Neural-network predictions for materials that may not exist:

Compound & Symmetry & Theory & Remark & Predicted bandgap energy [eV] \\
\hline
Ba₈In₄GaSb₉ (barium indium gallium antimonide) & P2 & ML-HSE06 hybrid DFT & - & 0.65 \\
Cu₂MgIn₃SiSe₅ & P-4m2 & ML-HSE06 hybrid DFT & - & 0.00 \\
Na₃PaTe₄ (sodium protactinium telluride) & Cmmm & ML-HSE06 hybrid DFT & - & 1.43 \\
CaGe₂S₅ & Cmce & ML-HSE06 hybrid DFT & - & 2.89 \\
La₅AgTe₈ (lanthanum silver telluride) & Pmmm & ML-G0W0 with spin-orbit coupling & - & 1.12 \\
AgPWS₄O₂ & P-1 & ML-HSE06 hybrid DFT & - & 2.20 \\
ScMnAsS₅O₅ & P2₁ & ML-DD-r²SCANH & - & 3.96 \\
Cs₂Mg₅Ga₄N₈ (cesium magnesium gallium nitride) & C2/c & ML-HSE06 hybrid DFT & - & 2.84 \\
Sr₃AlInGa₃Sb₇ & Pmm2 & ML-HSE06 hybrid DFT & - & 0.07 \\
Ra2FeHfO6 & Fm-3m & ML-HSE06 hybrid DFT & - & 0.00 \\
Mg3ZrO5 & Pmma & ML-HSE06 hybrid DFT & - & 4.70 \\
SrHf(BO₃)₂ & R-3 & ML-DD-r²SCANH with spin-orbit coupling & - & 8.84 \\
RbMgF₃ (rubidium magnesium trifluoride) & P6₃/mmc & ML-HSE06 hybrid DFT & - & 9.27 \\
LuAg₂Te₃ (lutetium silver telluride) & C2/m & ML-HSE06 hybrid DFT & - & 0.00 \\
ZrGe₄O₁₀ & P-1 & ML-HSE06 hybrid DFT & - & 4.48 \\
TbWB4 & Pbam & ML-HSE06 hybrid DFT & 4f levels left out & 0.35 \\